Estimated by a model fitted to DFT

formula, symmetry, system, functional, migration barrier [eV]
C, Fd-3m, "W migration by the vacancy mechanism, diamond-cubic, on C's site, paired with a vacancy of C, charge 0", surrogate r²SCAN, 8.66
ZnSe, F-43m, "P migration by the interstitial mechanism, zinc-blende, charge +5", estimated r²SCAN, 2.28
ZnO, -, "diffusion of interstitial Al, 1+ charge state", estimated r²SCAN, 1.08
ZnTe, F-43m, "Re migration by the interstitial mechanism, zinc-blende, charge +1", surrogate HSE, 1.1